Estimates for ideal, clean interfaces

Be (0001)/LaAlO3 (10−14) (rhombohedral perovskite type); estimated r2SCAN+rVV10 (remark: this method failed a lab check: a work of adhesion's change between two substrates); work of separation: 1.26 J/m²
Ru (0001)/CuS (0001) junction; estimated r2SCAN+rVV10; work of separation: 2.67 J/m²
ZnGa2Se4 (001)/KZnF3 (100) junction; estimated r2SCAN+rVV10; work of separation: 0.72 J/m²
YGe (111)/PtSi (011) junction; estimated r2SCAN+rVV10; work of separation: 2.06 J/m²
YN (100)/MgTe2 (100) junction; estimated r2SCAN+rVV10; work of separation: 0.55 J/m²
Pd (100)/NbRuSb (100) junction; estimated r2SCAN+rVV10 (remark: this method failed a lab check: work of separation); work of separation: 3.65 J/m²
InTaO4 (010)/ferroelectric orthorhombic ZrO2 (110) junction; estimated r2SCAN+rVV10; work of separation: 1.88 J/m²
LaScO3 (111)/CaCl2 (110) junction; estimated r2SCAN+rVV10; work of separation: 0.86 J/m²
R-3m Bi(0001) on P63/mmc WSe2(0001); estimated r2SCAN+rVV10 (remark: this method failed a lab check: work of separation); work of separation: 0.34 J/m²
ZrSi2 (021)/Pt2Si (112) junction; estimated r2SCAN+rVV10; work of separation: 2.86 J/m²
CuZn(110) on SnO2(101) (rutile structure); estimated r2SCAN+rVV10 (remark: this method failed a lab check: a work of adhesion's change between two substrates); work of separation: 1.78 J/m²
Fm-3m Rh(110) on I4/m Nb5Se4(110); estimated r2SCAN+rVV10; work of separation: 2.73 J/m²
Ti3InN (100)/hexagonal NbN (10-10) junction; estimated r2SCAN+rVV10; work of separation: 4.52 J/m²
PtIn2 (110)/VRh3 (110) junction; estimated r2SCAN+rVV10; work of separation: 3.44 J/m²
Cu (110)/Ta3AlC2 (0001) junction; estimated r2SCAN+rVV10; work of separation: 4 J/m²
ScAl3 (111)/NiPS3 (001) junction; estimated r2SCAN+rVV10 (remark: this method failed a lab check: work of separation); work of separation: 0.63 J/m²
YGa2 (11-20)/Cr (110) junction; estimated r2SCAN+rVV10; work of separation: 3.03 J/m²
KZnF3 (100)/PbSe (100) junction; estimated r2SCAN+rVV10; work of separation: 0.47 J/m²
Mo3Ge (100)/Fe2B (101) junction; estimated r2SCAN+rVV10; work of separation: 3.91 J/m²
P4/nmm ZrSiSe(001) on Pm-3m SmRh(100); estimated r2SCAN+rVV10; work of separation: 2.12 J/m²
P6/mmm TaB2(10-11) on Fd-3m PrMg2(110); estimated r2SCAN+rVV10; work of separation: 2.76 J/m²
Ta2AlC (0001)/HfS2 (0001) junction; estimated r2SCAN+rVV10 (remark: this method failed a lab check: work of separation); work of separation: 1.98 J/m²
Ca2Ta2O7 (100)/Fe2O3 (01-12) junction; estimated r2SCAN+rVV10; work of separation: 1.37 J/m²
TiAl (101)/TiSi (110) junction; estimated r2SCAN+rVV10; work of separation: 3.05 J/m²